SrCoF5 (C2/c, No. 15) by ML-r2SCAN+U -> distance to the next conduction band of its spin 0.04 eV
MnFe2H2Cl6 (C2/m, No. 12) by ML-r2SCAN+U+rVV10 -> distance to the next conduction band of its spin 0.05 eV